Estimates from a network trained on simulations for known or invented materials (not calculations).

ordered Ba1.75Ca0.25YTaO6 (F-43m, no. 216) was studied in ML-r2SCAN meta-GGA, where its elastic tensor component C11 equals 274 GPa.
Within ML-r2SCAN meta-GGA, LaMgNi2Zn2 (P-3m1, no. 164) is found to have an elastic tensor component C11 of 142 GPa.
SrAg2Cu4 (I4/mmm) was studied in ML-r2SCAN meta-GGA, where its elastic tensor component C11 equals 133 GPa.
LaNbSi3 (P63/mmc, no. 194) was studied in ML-r2SCAN meta-GGA, where its elastic tensor component C11 equals 235 GPa.